{"formula": "CoAl(110) on LiGaO2(010) (β-NaFeO2 structure)", "xc": "ML-r²SCAN+rVV10", "remark": "this method failed a lab check", "work of separation W_sep [J/m²]": 1.54}
{"formula": "PFe3Si2", "sg": "P-6m2", "case": "(11-20) surface", "xc": "ML-DFT-r2SCAN", "vacuum work function [eV]": 4.51}
{"formula": "Fe(110) on LaScO3(100) (orthorhombic perovskite structure)", "xc": "ML-r²SCAN+rVV10 with HSE06 band edges", "electron Schottky barrier [eV]": 1.88}
{"formula": "amorphous Ge17As14Te69", "xc": "ML-r²SCAN with HSE06's shift", "remark": "a learned potential made the glass; this method failed a lab check", "predicted Tauc-plot optical bandgap [eV]": 0.64}